crystal	space group	case	theory	result
Ag₅La	F4̄3m	-	ML-r²SCAN	imaginary dielectric function ε_2(633 nm) 14.5
C₂H₆K₃O₈P	P1̄	-	ML-r²SCAN+rVV10	m_dh* 16.8 m₀
Co₂K₂O₆Pd	C2/m	-	ML-r²SCAN+SOC	α (VB spin splitting) 0.0000 eV Å
Al₂O₇Sr₂Ti	P2₁	at 300 K	ML-r²SCAN	heat-capacity-weighted mean anharmonic linewidth relative to frequency (%) 2.38
C₈H₆ClN	P1̄	-	ML-r²SCAN+rVV10 shifted to the HSE06 gap	long-wavelength refractive index 1.87
NbPd₁₄Sc	P4/mmm	-	ML-r²SCAN	R(633 nm) 64.0 %
Al₂P₂Sn	I4/mmm	-	ML-r²SCAN	R(633 nm) 43.7 %
AgPt₂Zn₃	P4/mmm	-	ML-r²SCAN	universal elastic anisotropy (A_U) 1.17
GaP₃Sr₃	Pnma	-	ML-r²SCAN+rVV10 shifted to the HSE06 gap	absorption threshold for vertical transitions at α = 1 μm⁻¹ 1.62 eV
C₁₂H₁₂Br₂CoN₂	P1̄	-	ML-r²SCAN+rVV10	11 component of the elastic stiffness tensor in Voigt notation 22 GPa
CCsFO₃Pb	P6̄m2	-	ML-r²SCAN shifted to the HSE06 gap+SOC	direct absorption coefficient at 589 nm 0.0 per μm
Sb₃Se₃Te₉Y₂	Pmmm	-	ML-r²SCAN+rVV10	vibrational free energy at 1000 K -524 meV/atom